Surrogate-model predictions

According to ML-HSE, a B<sub>Si</sub>-Cu<sub>Si</sub> pair in zircon (ZrSiO<sub>4</sub>) has a complex binding energy for (B<sub>Si</sub>–Cu<sub>Si</sub>)′ formed from B<sub>Si</sub>′ + Cu<sub>Si</sub><sup>×</sup> (isolated defects minus complex) of 0.69 eV.

According to estimated HSE, Al on Ga's site next to F on Sb's site in zinc-blende GaSb (F-43m) has a complex binding energy for Fermi energy at the valence band edge (isolated defects minus complex) of 0.37 eV.

According to surrogate HSE, a Cd<sub>Al</sub>-Re<sub>Al</sub> pair in wurtzite AlN (P6<sub>3</sub>mc, #186) has a complex binding energy for (Cd<sub>Al</sub>–Re<sub>Al</sub>)′′ formed from Cd<sub>Al</sub>′ + Re<sub>Al</sub>′ (isolated defects minus complex) of -0.32 eV.

According to surrogate HSE, Pd on Si's site next to interstitial O in diamond cubic Si (Fd-3m) has a complex binding energy for Fermi energy at the valence band edge (isolated defects minus complex) of 0.31 eV.

At the ML-predicted HSE level, Ge on C's site next to Si on C's site in 4H-SiC (P63mc) shows a complex binding energy for neutral defects (isolated defects minus complex) of -0.14 eV.

At the ML-HSE level, a Ca<sub>Ti</sub>-V<sub>O</sub> pair in anatase TiO<sub>2</sub> (I4<sub>1</sub>/amd, #141) shows a complex binding energy for (Ca<sub>Ti</sub>–V<sub>O</sub>)<sup>••</sup> formed from Ca<sub>Ti</sub><sup>×</sup> + V<sub>O</sub><sup>••</sup> (isolated defects minus complex) of 0.2 eV.

According to ML-predicted HSE, a Cl<sub>Ge</sub>-Ge<sub>i</sub> pair in α-Ge has a complex binding energy for Fermi energy at the conduction band edge (isolated defects minus complex) of 2.57 eV.

At the ML-HSE level, a Fe<sub>Cu</sub>-In<sub>Cu</sub> pair in cuprite Cu<sub>2</sub>O shows a complex binding energy for neutral defects (isolated defects minus complex) of 0.14 eV.

According to surrogate HSE, a V<sub>Ga</sub>-K<sub>i</sub> pair in monoclinic Ga<sub>2</sub>O<sub>3</sub> has a complex binding energy for (V<sub>Ga</sub>–K<sub>i</sub>)<sup>×</sup> formed from V<sub>Ga</sub>′ + K<sub>i</sub><sup>•</sup> (isolated defects minus complex) of 1.85 eV.

According to estimated HSE, a S<sub>N</sub>-V<sub>Ga</sub> pair in hexagonal GaN has a complex binding energy for neutral defects (isolated defects minus complex) of 4.02 eV.

At the ML-predicted HSE level, an As<sub>O</sub>-C<sub>O</sub> pair in cubic MgO (Fm-3m, #225) shows a complex binding energy for Fermi energy at the valence band edge (isolated defects minus complex) of -2.9 eV.

According to surrogate HSE, F on N's site next to Ti on B's site in h-BN (P63/mmc) has a complex binding energy for Fermi energy at the valence band edge (isolated defects minus complex) of -0.74 eV.

At the ML-predicted HSE level, a Fe<sub>Hf</sub>-Ti<sub>Hf</sub> pair in m-HfO<sub>2</sub> shows a complex binding energy for (Fe<sub>Hf</sub>–Ti<sub>Hf</sub>)<sup>×</sup> formed from Fe<sub>Hf</sub><sup>×</sup> + Ti<sub>Hf</sub><sup>×</sup> (isolated defects minus complex) of 0.11 eV.

At the ML-HSE level, a Ca<sub>La</sub>-Hf<sub>La</sub> pair in rhombohedral LaAlO<sub>3</sub> shows a complex binding energy for Fermi energy at the valence band edge (isolated defects minus complex) of 0.15 eV.

According to ML-predicted HSE, interstitial K next to interstitial O in InGaZnO4 (P2/m) (an ordered alloy) has a complex binding energy for (K<sub>i</sub>–O<sub>i</sub>)′ formed from K<sub>i</sub><sup>•</sup> + O<sub>i</sub>′′ (isolated defects minus complex) of 1.28 eV.

At the ML-predicted HSE level, an Y<sub>In</sub>-N<sub>i</sub> pair in bixbyite In<sub>2</sub>O<sub>3</sub> (Ia-3, #206) shows a complex binding energy for neutral defects (isolated defects minus complex) of 0.29 eV.

According to surrogate HSE, a Mg<sub>Ca</sub>-F<sub>i</sub> pair in cubic CaF<sub>2</sub> (Fm-3m, #225) has a complex binding energy for neutral defects (isolated defects minus complex) of 0.34 eV.

According to surrogate HSE, an Al<sub>Si</sub>-Al<sub>Si</sub> pair in β-Si<sub>3</sub>N<sub>4</sub> has a complex binding energy for (Al<sub>Si</sub>–Al<sub>Si</sub>)′ formed from Al<sub>Si</sub>′ + Al<sub>Si</sub><sup>×</sup> (isolated defects minus complex) of 0.24 eV.

At the estimated HSE level, a Zn<sub>Al</sub>-Fe<sub>i</sub> pair in α-Al<sub>2</sub>O<sub>3</sub> (R-3c, #167) shows a complex binding energy for (Zn<sub>Al</sub>–Fe<sub>i</sub>)<sup>•••</sup> formed from Zn<sub>Al</sub><sup>×</sup> + Fe<sub>i</sub><sup>•••</sup> (isolated defects minus complex) of 0.87 eV.

According to ML-predicted HSE, a Ga<sub>Sc</sub>-Ti<sub>Sc</sub> pair in bixbyite Sc<sub>2</sub>O<sub>3</sub> has a complex binding energy for (Ga<sub>Sc</sub>–Ti<sub>Sc</sub>)<sup>×</sup> formed from Ga<sub>Sc</sub><sup>×</sup> + Ti<sub>Sc</sub><sup>×</sup> (isolated defects minus complex) of 0.08 eV.

According to ML-HSE, Br on As's site next to interstitial Ni in zinc-blende GaAs (F-43m) has a complex binding energy for Fermi energy at mid-gap (isolated defects minus complex) of 0.13 eV.

According to estimated HSE, S on O's site next to interstitial F in alpha-quartz SiO2 (P3221) has a complex binding energy for (S<sub>O</sub>–F<sub>i</sub>)<sup>•</sup> formed from S<sub>O</sub><sup>•</sup> + F<sub>i</sub><sup>×</sup> (isolated defects minus complex) of 3.21 eV.

According to surrogate HSE, a Co<sub>i</sub>-H<sub>i</sub> pair in zincblende ZnTe has a complex binding energy for (Co<sub>i</sub>–H<sub>i</sub>)<sup>×</sup> formed from Co<sub>i</sub><sup>•</sup> + H<sub>i</sub>′ (isolated defects minus complex) of 0.78 eV.

At the estimated HSE level, a Cu<sub>Ge</sub>-Cu<sub>i</sub> pair in alpha-quartz GeO<sub>2</sub> (P3<sub>1</sub>21, #152) shows a complex binding energy for (Cu<sub>Ge</sub>–Cu<sub>i</sub>)′′ formed from Cu<sub>Ge</sub>′′′ + Cu<sub>i</sub><sup>•</sup> (isolated defects minus complex) of 3.36 eV.

At the estimated HSE level, a Ga<sub>O</sub>-Sc<sub>Be</sub> pair in alpha-BeO shows a complex binding energy for Fermi energy at the valence band edge (isolated defects minus complex) of -1.24 eV.

At the ML-estimated HSE level, B on C's site next to interstitial Cu in C (Fd-3m) shows a complex binding energy for neutral defects (isolated defects minus complex) of 5.08 eV.

According to ML-estimated HSE, a Cu<sub>Mo</sub>-Zn<sub>Mo</sub> pair in molybdenite (MoS<sub>2</sub>) (P6<sub>3</sub>/mmc, #194) has a complex binding energy for Fermi energy at the valence band edge (isolated defects minus complex) of 0.89 eV.

According to estimated HSE, Ba on Y's site next to interstitial Fe in cubic Y2O3 (Ia-3) has a complex binding energy for (Ba<sub>Y</sub>–Fe<sub>i</sub>)<sup>•</sup> formed from Ba<sub>Y</sub>′ + Fe<sub>i</sub><sup>••</sup> (isolated defects minus complex) of 0.83 eV.

According to estimated HSE, a F<sub>O</sub>-Sc<sub>La</sub> pair in A-La<sub>2</sub>O<sub>3</sub> has a complex binding energy for (F<sub>O</sub>–Sc<sub>La</sub>)′ formed from F<sub>O</sub><sup>×</sup> + Sc<sub>La</sub>′ (isolated defects minus complex) of 0.3 eV.

At the ML-HSE level, a vacancy of O next to interstitial Cr in HfZrO4 (Pc) (an ordered alloy) shows a complex binding energy for (V<sub>O</sub>–Cr<sub>i</sub>)<sup>••••</sup> formed from V<sub>O</sub><sup>••</sup> + Cr<sub>i</sub><sup>••</sup> (isolated defects minus complex) of 0.07 eV.

At the estimated HSE level, an Y<sub>Zn</sub>-Be<sub>i</sub> pair in zincite (ZnO) shows a complex binding energy for (Y<sub>Zn</sub>–Be<sub>i</sub>)<sup>•••</sup> formed from Y<sub>Zn</sub><sup>•</sup> + Be<sub>i</sub><sup>••</sup> (isolated defects minus complex) of -0.98 eV.

At the ML-HSE level, Y on Sn's site next to Zn on Sn's site in α-SnO (P4/nmm) shows a complex binding energy for (Y<sub>Sn</sub>–Zn<sub>Sn</sub>)<sup>•</sup> formed from Y<sub>Sn</sub><sup>•</sup> + Zn<sub>Sn</sub><sup>×</sup> (isolated defects minus complex) of 0.14 eV.